{"formula": "LuGa3", "sg": "P63/mmc, no. 194", "xc": "ML-r2SCAN", "elastic shear modulus [GPa]": 44.4}
{"formula": "LiCo19Ge12B", "sg": "P4122, no. 91", "xc": "ML-r2SCAN", "elastic shear modulus [GPa]": 87}
{"formula": "Ba3SrNiO5", "sg": "P4/nmm", "case": "(111) surface", "xc": "an ML model of the study of adsorption in HSE06+D4 (starting from r²SCAN's structures)", "ΔE_H* (HSE06+D4) [eV]": -0.87}
{"formula": "BeCu7Si3P8", "sg": "P3m1, no. 156", "xc": "ML-r2SCAN", "E_form [eV per atom]": -0.16}
{"formula": "Ti8Hg7In", "sg": "P4/mmm", "xc": "ML-r2SCAN", "bulk modulus B [GPa]": 105}
{"formula": "(0001)-oriented Sr3ZnO4 surface", "sg": "R-3c, no. 167", "case": "from the bulk band edges", "xc": "ML-r2SCAN", "E_vac − E_VBM [eV]": 3.82}
{"formula": "ZnMnGeO4", "sg": "Pnma", "case": "neutral O vacancy, O-rich", "xc": "ML-r²SCANh", "defect formation enthalpy ΔHf [eV]": 3.64}
{"formula": "SrGeO2", "sg": "P21/c, no. 14", "case": "300 K", "xc": "ML-r²SCAN+rVV10", "isotope-pure lattice thermal conductivity (LTC) [W/m-K]": 3.22}